{"compound": "Ag2Y2Te", "space_group": "P-6m2, No. 187", "method": "ML-DFT (r2SCAN)", "hydrostatic bulk modulus [GPa]": 65}
{"compound": "Ru3Ra4Ba2O14", "space_group": "Fmmm, No. 69", "method": "ML-DFT (r2SCAN)", "hydrostatic bulk modulus [GPa]": 82}
{"compound": "Pt14MnSi", "space_group": "Cmmm, No. 65", "method": "ML-DFT (r2SCAN)", "hydrostatic bulk modulus [GPa]": 254}
{"compound": "Rh4PtIr2Cu3Mn6", "space_group": "Cmmm, No. 65", "method": "ML-DFT (r2SCAN)", "hydrostatic bulk modulus [GPa]": 186}
{"compound": "BaGe3", "space_group": "I4/mmm, No. 139", "method": "ML-DFT (r2SCAN)", "hydrostatic bulk modulus [GPa]": 47}
{"compound": "Pd2Cu3Au", "space_group": "P4/mmm", "method": "ML-DFT (r2SCAN)", "hydrostatic bulk modulus [GPa]": 168}
{"compound": "FeCo4Y3Ba2O15", "space_group": "R3m, No. 160", "method": "ML-r2SCAN+U", "hydrostatic bulk modulus [GPa]": 172}
{"compound": "Ag2ScSbS4", "space_group": "P2/m, No. 10", "method": "ML-DFT (r2SCAN)", "hydrostatic bulk modulus [GPa]": 74}
{"compound": "ordered CaIn2.5Ga1.5", "space_group": "P21/c, No. 14", "method": "ML-DFT (r2SCAN)", "hydrostatic bulk modulus [GPa]": 47}
{"compound": "K3InV2O8", "space_group": "P-3m1", "method": "ML-DFT (r2SCAN)", "hydrostatic bulk modulus [GPa]": 56}
{"compound": "Ga2Al4S9", "space_group": "R-3, No. 148", "method": "ML-DFT (r2SCAN)", "hydrostatic bulk modulus [GPa]": 89}
{"compound": "Pt2Zr3", "space_group": "C2/c, No. 15", "method": "ML-DFT (r2SCAN)", "hydrostatic bulk modulus [GPa]": 150}
{"compound": "SnGe2O6", "space_group": "C2/c, No. 15", "method": "ML-DFT (r2SCAN)", "hydrostatic bulk modulus [GPa]": 84}
{"compound": "Ba2SbGaO6", "space_group": "Fm-3m", "method": "ML-DFT (r2SCAN)", "hydrostatic bulk modulus [GPa]": 158}
{"compound": "Sc4InSiAgSnPd8", "space_group": "P-3m1, No. 164", "method": "ML-DFT (r2SCAN)", "hydrostatic bulk modulus [GPa]": 133}
{"compound": "Ti9GaAl2", "space_group": "P4/mmm", "method": "ML-DFT (r2SCAN)", "hydrostatic bulk modulus [GPa]": 113}
{"compound": "MgMoF6", "space_group": "R-3", "method": "ML-r2SCAN+U", "hydrostatic bulk modulus [GPa]": 17}
{"compound": "Pd3Cu15Fe9Eu", "space_group": "Fmmm, No. 69", "method": "ML-DFT (r2SCAN)", "hydrostatic bulk modulus [GPa]": 146}
{"compound": "Au6RhPt7Mo2Sc4", "space_group": "Cmcm, No. 63", "method": "ML-DFT (r2SCAN)", "hydrostatic bulk modulus [GPa]": 184}
{"compound": "Au3Ba4As", "space_group": "I4/mmm, No. 139", "method": "ML-DFT (r2SCAN)", "hydrostatic bulk modulus [GPa]": 36}
{"compound": "LaAlSn3", "space_group": "I4mm", "method": "ML-DFT (r2SCAN)", "hydrostatic bulk modulus [GPa]": 55}
{"compound": "Ba5Sr6Ca9O40", "space_group": "P2/c", "method": "ML-DFT (r2SCAN)", "hydrostatic bulk modulus [GPa]": 84}
{"compound": "Sn2Ni2ZrZn", "space_group": "R3m, No. 160", "method": "ML-DFT (r2SCAN)", "hydrostatic bulk modulus [GPa]": 116}
{"compound": "Y4SiS8", "space_group": "F-43m, No. 216", "method": "ML-r2SCAN+rVV10", "hydrostatic bulk modulus [GPa]": 65}